1. Ba₂MoO₆U (Fm3̄m): ML-r2SCAN+U shifted to the HSE06 gap zero-frequency electronic refractive index 2.27